Output of a DFT surrogate for known or invented materials (not calculations).

According to ML-r2SCAN+rVV10, Au(111) on Ti-ended Ti2AlC(0001) (211 MAX structure) (remark: this method failed a lab check) has an interfacial work of separation of 4.42 J/m^2.